# Estimates from a network trained on simulations (not simulated directly)

Within ML-r²SCAN with HSE06 band edges, a zirconium monovacancy in strontium zirconium oxide Sr₃Zr₂O₇ (space group I4/mmm, No. 139) (remark: further charges may be stable) is found to have a transition level above valence band (+1/0) of 1.3 eV. manganese in aluminum at 450 K was studied in ML-DFT-r2SCAN, where its free energy of segregation to grain boundaries equals -0.1 eV. Within an ML model of a dielectric-dependent hybrid with spin–orbit coupling, Sr0.5Ca0.5Hf0.25Sn0.75O3/LaScO3 on LaScO3(001) (remark: this method failed a lab check) is found to have a hole barrier from the first layer into the second of -0.7 eV. Within ML-DD-RSH-CAM, a sulfur-on-strontium antisite in SrGe₃S₄ (space group Pm, No. 6) (remark: further charges may be stable) is found to have a transition level above valence band (+1/0) of 0.1 eV.